Estimates from a network trained on simulations for materials that may not exist:

We ran ML-r2SCAN+rVV10 on a-B<sub>0.61</sub>Al<sub>0.39</sub>O<sub>1.04</sub>N<sub>0.31</sub> (remark: a learned potential made the glass) and found that its formation energy relative to the pure elements is -2.3 eV/atom.